Approximate values from a learned model for possibly hypothetical materials:

Task: estimate the ML-r²SCAN+rVV10 result for Li$_{4}$CaGe$_{2}$Se$_{6}$ in C2.
Answer: predicted band gap 2.33 eV